1. Au2NbSi (Ama2): ML-r2SCAN speed of sound (transverse waves) 1.9 km s⁻¹
2. WO₃(NO)(NO₃) (Cm): ML-HSE06 predicted E_g^SOC 3.1 eV
3. HoAuMgGe₂ (holmium gold magnesium germanide) (I4̄m2): ML-r2SCAN unscreened plasma energy (minimum over polarisation directions) 3.7 eV
4. SrMg₂PN (P4/mmm): ML-r2SCAN binding energy E_pol of a hole polaron 46 meV
5. SeAm₂S₂O₆F₆ (P1̄): ML-r2SCAN+rVV10 and HSE06 electronic polarizability 23 Å³ per formula unit
6. SrZn2Pd (Cmcm): ML-r2SCAN lowest plasmon energy 10 eV
7. Ru₄P(110) [Pm3̄m] with a cubic ZnGa₂O₄(100) overlayer: ML-r2SCAN+rVV10 d_min (film–substrate) 2.0 Å
8. SrGdCuTe3 (P21/m): ML-r2SCAN Debye temperature from the first moment of the phonon density of states 191 K
9. Nb₃Fe₂In₃ intermetallic (P6̄2m): ML-r2SCAN (ρλ)_max (worst transport axis) 45 ×10⁻¹⁶ Ω m²
10. interface of Al₀.₀₆₂₅Ga₀.₉₃₇₅As₀.₁₂₅Sb₀.₈₇₅ with Al₀.₆₂₅Ga₀.₃₇₅As₀.₁₂₅Sb₀.₈₇₅, pseudomorphic on GaAs(001): ML-HSE06 with spin–orbit coupling predicted energy gap of Al₀.₆₂₅Ga₀.₃₇₅As₀.₁₂₅Sb₀.₈₇₅ 0.7 eV
11. ordered Hg₀.₂₅Cd₀.₇₅Se (P4̄m2), Se vacancy (VSe), Δμ at the growth limit of lowest defect ΔH_f: ML-r2SCAN+rVV10 with HSE06 band edges (remark: further charges may be stable) formation energy at the VBM for charge state +2 0.3 eV
12. PbTlF4 (I4/mcm): ML-r2SCAN+U predicted direct band gap deformation potential ∂E_g,dir/∂ln V 1.5 eV
13. NpBe3As3 (P-62c): ML-r2SCAN ε_2^inter(0.5 eV) 5
14. In₂MoO₆ (indium molybdenum oxide) (P4₂/mnm): ML-r2SCAN predicted smallest direct band-gap energy E_g,dir 1.4 eV
15. MgTaF (magnesium tantalum fluoride) (P4/nmm): ML-r2SCAN N(E_F) including spin-orbit coupling 0.35 per eV per atom
16. CsAuPaTe₃ (cesium gold protactinium telluride) (P2₁/m): ML-r2SCAN+rVV10 shifted to the HSE06 gap energy at which direct absorption first reaches 1 per micrometre 1.7 eV
17. GeAsSe (C2/m), N replacing Se (NSe): ML-r2SCAN+rVV10 with HSE06 band edges (remark: further charges may be stable) acceptor level (0/1−) below E_c 0.7 eV
18. TaNi2S2 (Pnma): ML-r2SCAN+rVV10 energy of cohesion 5.6 eV per atom
19. SiNF (Cmc2₁): ML-r2SCAN+rVV10 electron effective mass along [001] 0.5 m_e
20. Zr3Ga4Sb4 (I-42m): ML-r2SCAN constant-volume specific heat (Cv, 298 K) 0.25 J/g·K
21. Sr₂MgCo₃Si₄ (strontium magnesium cobalt silicide) (P4̄m2): ML-r2SCAN (ρλ)_max (worst transport axis) 40 ×10⁻¹⁶ Ω m²
22. Sr₃Zn₂(BO₃)₃F (Pnma): ML-r2SCAN r2SCAN gap without SOC 4.3 eV
23. ordered BaI₁.₅Cl₀.₅ (C2/m): ML-r2SCAN+rVV10 highest Γ-point LO phonon wavenumber 185 cm^-1
24. ZrNb₁₂N (zirconium niobium nitride) (I4/mmm): ML-r2SCAN N(E_F) 1.1 per eV per atom